{"formula": "Ba2Ra2OF6", "sg": "C2/m, monoclinic", "xc": "ML-r2SCAN", "electronic permittivity": 2.46}
{"formula": "La5Zn3", "sg": "P4/mmm, tetragonal", "xc": "ML-r2SCAN", "estimated band gap [eV]": 0.00}